{"formula": "tetragonal PbTiO3(100)/hexagonal BN(0001)", "xc": "ML-r2SCAN+rVV10 with HSE06 band edges", "valence band offset of the film with respect to the substrate [eV]": 0.76}
{"formula": "Ba2SrTi3O9", "sg": "Cmm2, No. 35", "case": "(110) surface plane, from the bulk band edges", "xc": "ML-DFT (r2SCAN)", "valence band maximum below the vacuum level [eV]": 5.84}
{"formula": "BaSrSc2O5", "sg": "P4/mmm, No. 123", "case": "(001) surface plane", "xc": "ML-DFT (r2SCAN)", "valence band maximum below the vacuum level [eV]": 3.34}
{"formula": "interface between YGa and O-terminated diamond(001)", "xc": "ML-DFT (r2SCAN)", "interface energy E_int [J/m2]": -5.53}
{"formula": "film of hexagonal C(0001) on tetragonal NdSF(001)", "xc": "ML-r2SCAN+rVV10 with HSE06 band edges", "remark": "this method failed a lab check; 4f levels left out", "Schottky barrier Φn [eV]": -0.01}
{"formula": "Sr10Mn5N2O17", "sg": "C2/c, No. 15", "xc": "ML-r2SCAN+U", "bulk modulus K [GPa]": 109}
{"formula": "GeAsS", "sg": "Pnna", "case": "N on S's site, in the growth that favours it most", "xc": "ML-r2SCAN+rVV10 with HSE06 band edges", "remark": "further charges may be stable", "defect formation energy at mid-gap [eV]": 2.54}
{"formula": "Mn3Al28Cr2In3Co", "sg": "Cmc2_1, No. 36", "case": "V_In[0], μ_In at the In-rich limit", "xc": "ML-DFT (r2SCAN)", "E_f [eV]": 0.58}
{"formula": "Cr2Ga2C", "sg": "P6_3/mmc, No. 194", "case": "(21-30) surface plane", "xc": "an ML model of the study of adsorption in HSE06+D4 (starting from r2SCAN's structures)", "HSE06-D4 Ead of S [eV]": -1.88}
{"formula": "InGeTe3", "sg": "R-3", "case": "Se on Te's site, in the growth that favours it most", "xc": "ML-r2SCAN+rVV10 with HSE06 band edges", "remark": "further charges may be stable", "defect formation energy at mid-gap [eV]": 0.06}
{"formula": "SrRh2Se4", "sg": "Pmmn", "xc": "ML-DFT (r2SCAN)", "electron effective mass [m_0]": 0.58}
{"formula": "interface of GaAsSb (Sb content 81.25%) with GaAs, pseudomorphic on Ge(110)", "xc": "ML-HSE06+SOC", "remark": "this method failed a lab check", "valence band offset of the first layer with respect to the second layer [eV]": 1.03}
{"formula": "cubic InTe(111) covered by cubic PrCd(100)", "xc": "ML-r2SCAN+rVV10", "remark": "this method failed a lab check", "W_sep [J/m2]": 2.38}
{"formula": "interface of InGaAs (In content 43.75%) with InP, pseudomorphic on InAs0.75P0.25(001)", "xc": "ML-HSE06+SOC", "remark": "this method failed a lab check", "valence band offset of the first layer with respect to the second layer [eV]": 0.44}
{"formula": "non-crystalline gallium-germanium-arsenic-selenium (29 at.% Ga, 26 at.% Ge, 15 at.% As and 30 at.% Se)", "xc": "ML-r2SCAN+D3", "remark": "a learned potential made the glass", "estimated bandgap energy with band tails omitted [eV]": 1.57}
{"formula": "ordered Ga0.75Al0.25P", "sg": "Pm, No. 6", "xc": "ML-GW (G0W0@HSE06)", "estimated Eg [eV]": 2.59}
{"formula": "monolayer WSe2 on Td-MoTe2", "xc": "ML-r2SCAN+rVV10 with HSE06 band edges", "remark": "this method failed a lab check", "Schottky barrier Φn [eV]": 1.21}
{"formula": "BaPbCr4O8", "sg": "P2_1, No. 4", "xc": "ML-hybrid DFT (HSE06)", "estimated Eg [eV]": 3.21}
{"formula": "cubic Ag3PO4(110) covered by orthorhombic GeS(001)", "xc": "ML-r2SCAN+rVV10", "remark": "this method failed a lab check", "W_sep [J/m2]": 0.88}
{"formula": "bilayer of NbFeTe2", "xc": "ML-r2SCAN+rVV10", "remark": "this method failed a lab check", "work of separation W_sep [J/m2]": 0.356}
{"formula": "Pm-3m YPt3(111) on P63/mmc WS2(0001)", "xc": "ML-r2SCAN+rVV10 with HSE06 band edges", "remark": "this method failed a lab check", "Schottky barrier Φn [eV]": 0.53}
{"formula": "Ag3VSe3Te", "sg": "R3m", "case": "F on Se's site, in the growth that favours it most", "xc": "ML-r2SCAN+rVV10 with HSE06 band edges", "remark": "further charges may be stable", "defect formation energy at mid-gap [eV]": 1.55}
{"formula": "CdSb2Te4", "sg": "P4/nbm, No. 125", "xc": "ML-r2SCAN+rVV10", "mh [m_0]": 0.34}
{"formula": "Hf2Se3", "sg": "Cc, No. 9", "xc": "ML-r2SCAN, quasi-harmonic to first order", "r²SCAN orientation-averaged coefficient of linear thermal expansion at 300 K [10⁻⁶/K]": 10.3}
{"formula": "SmTi9In4Cu12Au", "sg": "P4mm", "xc": "ML-DFT (r2SCAN)", "E_form [eV per atom]": -0.22}
{"formula": "Cs4BeZn3O6", "sg": "P-1", "xc": "ML-DFT (r2SCAN)", "electronic part of the relative permittivity at the r²SCAN level": 3.44}
{"formula": "film of cubic PaN(110) on rhombohedral GeS(11-20)", "xc": "ML-r2SCAN+rVV10 with HSE06 band edges", "remark": "this method failed a lab check", "Schottky barrier Φn [eV]": 0.76}
{"formula": "Sr2GeO4", "sg": "Pna21", "case": "interstitial H, in the growth that favours it most", "xc": "ML-r2SCAN with HSE06 band edges", "remark": "further charges may be stable", "defect formation energy at mid-gap [eV]": 0.55}
{"formula": "Mg3Al4N6", "sg": "P-3m1, No. 164", "xc": "ML-hybrid DFT (HSE06)", "estimated Eg [eV]": 2.96}
{"formula": "C12H12NaO6", "sg": "C2/c, No. 15", "xc": "ML-r2SCAN+rVV10", "modulus of rigidity (G) [GPa]": 8.0}
{"formula": "MgHgTeSe", "sg": "R3m, No. 160", "xc": "ML-r2SCAN+rVV10", "electron effective mass [m_0]": 0.086}
{"formula": "bcc Ta", "case": "dilute Al impurity", "xc": "ML-DFT (r2SCAN)", "dissolution energy from the elemental solute [eV]": -0.41}